ML-r²SCANh predicts that Co2Si12Ge5 (Cmc2_1) has an ε_inf of 16.7.

ML-DFT-r2SCAN predicts that Li35Hf3Sn2Sb15P2 (P21) has an ε_inf of 9.2.

ML-DFT-HSE06 gives Nd6Po3Se2O16 (P4/mmm) an ε_inf of 4.70.

ML-DFT-r2SCAN gives Rb2K2ZrPo4 (Pbcn) an ε_inf of 4.50.